Formula  Space group  System  Method  Remark  Result
V7Cr3Te11Se12  Cm  (20-1) surface  ML-BEEF-vdW, on RPBE's structures  -  BEEF-vdW adsorption energy of HCOO -0.4 eV
amorphous Al0.63Na0.21Te0.16O1.37  -  -  ML-r2SCAN+rVV10  a learned potential made the glass  ΔE_f -2.7 eV atom⁻¹
CuInSe2(110) (I-42d) covered by ZrS2(0001) (P-3m1)  -  -  ML-r2SCAN+rVV10 with HSE06 band edges  -  E_v(ZrS2) - E_v(CuInSe2) -1.0 eV
hexagonal Hf4InGaC2  P-6m2  -  ML-PBEsol  -  B_0 145 GPa
amorphous Co64P18Zr18  -  -  ML-r2SCAN  a learned potential made the glass; the modulus is about 15% above a fully relaxed glass's  Young's modulus (Y) 156 GPa
hexagonal CsMnI3  P63/mmc  (10-10) facet, from the bulk band edges  ML-r2SCAN+U+rVV10  -  valence band maximum below the vacuum level 5.4 eV
monolayer SnS/Zn(10-10)  -  -  ML-r2SCAN+rVV10  -  unrelaxed W_sep 0.5 J m⁻²
Ru(0001) on AlF3(10−10) (rhombohedral trifluoride structure)  -  -  ML-r2SCAN+rVV10  this method failed a lab check  separation work 0.3 J m⁻²